Predictions of a model fitted to DFT for materials that may not exist (not first-principles results)

Crystal & Space group & Theory & Remark & Result \\
\hline
Cc Cu2SnS3(010) on F-43m AgI(100) & - & ML-r2SCAN+rVV10 & this method failed a lab check & work of separation 0.38 J/m² \\
CoSi$_{2}$(110) (Fm-3m) on top of Sr$_{3}$SiO(100) (Pnma) & - & ML-r2SCAN+rVV10 with HSE06 band edges & this method failed a lab check & electron barrier 0.79 eV \\
La4N2SeS2 & C2/m & ML-DFT (r2SCAN) & without LO-TO splitting & highest zone-center phonon 542 cm⁻¹ \\
Cs$_{4}$RaIn$_{2}$SnO$_{8}$ & P-1, No. 2 & ML-DFT (r2SCAN) & - & estimated band gap 2.74 eV \\
CuAl2 on CdS(000-1) & - & ML-DFT (r2SCAN) & - & interface energy 0.05 J/m² \\
Ni2N & Pnnm & ML-DFT (r2SCAN) & - & mean linear thermal expansion at 300 K 10.2 ppm/K \\
CrTeAt & I4$_{1}$md, No. 109 & ML-G0W0 with spin-orbit coupling & - & estimated band gap 0.76 eV \\
MgF$_{2}$(101) (P4$_{2}$/mnm) on a HfSiO$_{4}$(101) (I4$_{1}$/amd) substrate & - & ML-r2SCAN+rVV10 & this method failed a lab check & work of separation 1.21 J/m² \\
CaLa8YSe10 & P4/nmm & ML-r2SCAN+rVV10 & - & formation energy -2.26 eV per atom \\
Nb$_{3}$I$_{3}$Br$_{6}$Cl$_{2}$F & P2$_{1}$, No. 4 & ML-r2SCAN+rVV10 & - & formation energy -1.22 eV per atom \\
LuMgAlO4 & Pnma & ML-DFT (r2SCAN) & - & shear modulus 96 GPa \\
Hf$_{2}$S(0001) (P6$_{3}$/mmc) on top of ScPdSb(110) (F-43m) & - & ML-r2SCAN+rVV10 with HSE06 band edges & this method failed a lab check & electron barrier 0.36 eV \\